Estimates, from a fitted model

# ML-estimated volume per atom [Å³]; ML-estimated room-temperature thermal conductivity [W/(m K)]; ML-estimated Debye temperature θ_D [K]; ML-estimated formation enthalpy [eV/atom]
As4S3I2: 29.0 1.1 153 -0.16
LiSeO3F: 13.82 1.7 265 -1.4
LaSrBr4: 32.3 0.75 170 -2.3
orthorhombic MgTm2CuO5 (space group Immm): 11.59 3.3 437 -3.1
K10CaC4N2Cl4F6: 21.3 0.9 258 -1.9
Al2.1Ga0.9Si0.0003N3: 10.73 30 812 -1.4
GaBaPF10: 14.11 1.2 280 -3.2
C12H20Cl8N2Co3O2 (space group P-1): 12.42 1.6 248 -0.36
KAsSe3: 29.3 1.0 156 -0.54
HfGePd: 16.68 4.6 336 -0.9
Pb2Cs2O7F2: 19.21 0.9 183 -1.3
BeFe2SrO5: 11.27 5.4 504 -2.4
CuTlSO5F: 12.77 1.8 296 -1.3
Sr3Sb0.3P1.7O8: 13.61 1.8 437 -3.2
HgTmCsSe3: 30.4 0.56 150 -1.4
Si6H11SeNO: 14.45 2.1 258 -0.27
triclinic Zn2Te2O7 (space group P-1): 12.59 2.5 356 -1.4
Ni0.05Sb3Fe0.95: 22.4 2.3 275 -0.09
Bi2DyCs3Se6: 34.0 0.41 157 -1.2
Cu2TiBa2SiC2: 19.76 3.6 307 -0.31
orthorhombic Eu3NaSiI3O4 (space group Pmna): 23.6 1.5 204 -2.6
BeH4K2: 15.65 3.6 378 -0.35
Sn2SbS1.91Se0.09I3: 32.9 0.54 146 -0.40
Ga7Ta6: 16.22 13 334 -0.27
Ga2BH6N: 11.20 2.1 281 -0.20
NaNb4Sb12: 24.2 3.4 274 -0.30
SiC3.9O0.1N4H10 (space group P21): 10.53 3.1 308 -0.14
Mn2Si8Cu5O22F2: 11.86 3.7 494 -2.5
KCsSi4MnO10: 15.76 1.7 387 -2.9
YRu0.25Os0.75Si: 18.19 7.0 327 -0.77
Al11Pt4: 15.44 25 394 -0.72
CuZr4H6N8: 9.49 4.4 494 -0.9